Estimated by a model fitted to DFT

HfO2 [Pca21], interstitial Lu diffusion, polar orthorhombic, charge +3 by ML-estimated HSE06 => energy barrier for diffusion (excluding formation) 2.54 eV